| Formula | Space group | System | Theory | Remark | Result |
|---|---|---|---|---|---|
| tetragonal CaMnCl₄ | I4₁/a, #88 | (001) surface | ML-r2SCAN+rVV10 | - | ionization potential 7.53 eV |
| orthorhombic Ba₃SrY₄Sc₄Te₁₆ | Immm, #71 | - | ML-r2SCAN | - | electron effective mass 0.56 m_e |
| amorphous La65Si35 oxynitride with 14% N | - | - | ML-r2SCAN | a learned potential made the glass | predicted gap with tail states 3.45 eV |
| orthorhombic cesium tungstate | Fddd, #70 | (010) surface | ML-r2SCAN+rVV10 | - | ionization potential 6.17 eV |
| orthorhombic CsKRbLiTe₂ | Cmcm, #63 | - | ML-HSE06 | - | formation energy -1.15 eV/atom |
| amorphous Al₃₇.₂Sc₄.₆O₄₉.₅N₈.₇ | - | - | ML-r2SCAN+rVV10 | a learned potential made the glass | density 3.20 g/cm³ |
| film of tetragonal MoSi₂(101) on tetragonal Cu₂WS₄(001) | - | - | ML-r2SCAN+rVV10 | this method failed a lab check | work of separation 0.57 J/m² |
| Ni(001)–KCl(001) interface | - | - | ML-r2SCAN+rVV10 with HSE06 band edges | - | electron barrier 2.34 eV |
| trigonal Zr₃TiFBeGe₉ | P3m1, #156 | - | ML-r2SCAN | - | resistivity at 300 K 39.2 μΩ cm |
| cubic KCl(100)/cubic CaS(100) | - | - | ML-r2SCAN+rVV10 with HSE06 band edges | - | valence offset (film less substrate) -2.55 eV |
| CuZn(110)/monolayer ZrSe₂ | - | - | ML-r2SCAN+rVV10 | - | unrelaxed work of separation 0.69 J/m² |
| P63/mmc Zr2InN(0001) on P63mc AlN(10-10) | - | - | ML-r2SCAN+rVV10 | this method failed a lab check | work of separation 3.00 J/m² |
| Ge2Te3 | P-31m | (10-10) surface | ML-r2SCAN+rVV10 | - | work function 4.82 eV |
| orthorhombic SrAg₂Bi₃As₃Pd | Pnnm, #58 | (211) surface | ML-r2SCAN+rVV10 | - | surface energy 0.71 J/m2 |
| rhombohedral ScTaB₄ | R-3m, #166 | (01-18) surface | ML-r2SCAN | - | work function 4.10 eV |
| rhombohedral Bi₂Se₂S | R3m, #160 | - | ML-r2SCAN+rVV10 | without LO-TO splitting | highest zone-center phonon 232 cm-1 |
| Ba3SrAc4La4Te16 | Pnma | at 300 K | ML-r2SCAN | - | isotopically pure lattice thermal conductivity 0.71 W/(m K) |
| amorphous Cu32Co28Nb19Si21 | - | - | ML-r2SCAN | a learned potential made the glass | formation energy -0.12 eV/atom |
| film of bcc Nb(110) on zircon-type GdVO₄(100) | - | - | ML-r2SCAN+rVV10 | this method failed a lab check | work of separation 1.89 J/m² |
| orthorhombic distrontium cuprate | Immm, #71 | Sr vacancy hopping, ion charge: 2, path: the easiest | ML-r2SCAN on a learned potential's paths | - | migration barrier 1.46 eV |
| orthorhombic palladium dioxide | Pbca, #61 | - | ML-HSE06 + spin-orbit coupling | - | hole mass 1.90 m_e |
| PtRh on an amorphous Al₂O₃ substrate | - | - | ML-r2SCAN | a learned potential made the glass | unrelaxed work of separation 1.26 J/m² |
| AgY2Se4 | R-3m | (01-12) surface | ML-r2SCAN | - | surface energy 0.32 J/m2 |
| monolayer GeS on Pd(110) | - | - | ML-r2SCAN+rVV10 | - | unrelaxed work of separation 3.46 J/m² |
| monoclinic Mg₃HfO₂(ScO₃)₂ | P2₁/c, #14 | (101) surface | ML-r2SCAN+rVV10 | - | ionization potential 5.84 eV |
| Mg3Fe3(AsO4)4 | P1 | - | ML-HSE06 | - | electronic permittivity 3.10 |
| monoclinic silver antimony sulfide | C2/c, #15 | (100) surface, from the bulk band edges | ML-r2SCAN | - | ionization potential 5.34 eV |
| Ta2Sb | P4/nmm | - | ML-r2SCAN | - | bulk modulus 65 GPa |
| monoclinic BiSc₆S₃ | P2₁/m, #11 | (001) surface | ML-r2SCAN | - | surface energy 0.89 J/m2 |
| amorphous Sb13Si5Te78S4 | - | - | ML-r2SCAN with HSE06's shift | a learned potential made the glass; this method failed a lab check | predicted Tauc gap 0.58 eV |
| Zn0.4375Mg0.5625S0.5625Se0.4375/ZnSe on InP(001) | - | - | ML-HSE06 + spin-orbit coupling | this method failed a lab check | hole barrier from the first layer into the second -0.76 eV |
| tetragonal gallium(I) sulfide | I-4m2, #119 | - | ML-r2SCAN+rVV10 | - | shear modulus 29.7 GPa |